Surrogate-model predictions

Formula  Case  Method  Result
3C-SiC  Ru interstitial in charge state +4  ML-HSE06  activation energy for migration 3.76 eV
orthorhombic Si2N2O  1NN complex of substitutional F on the O site with one Cl atom in place of a host N atom  ML-estimated HSE06  energy released by the reaction Cl_N(+2) + F_O(+1) → Cl_N–F_O(+3) -0.99 eV